Neural-network predictions for real and hypothetical materials.

ML-HSE06 on a learned potential's paths run on Zr2O3Te in P4/nmm, No. 129, oxygen hopping between interstitial positions, ion charge: 2, path: the easiest finished: migration energy = 0.62 eV